Machine-learning estimates, not calculations

| Formula | Case | Theory | Charge-neutral pair binding energy [eV] |
|---|---|---|---|
| monoclinic HfO2 | Nb_Hf substitutional defect immediately neighbouring a single Cu interstitial | ML-HSE06 | 1.23 |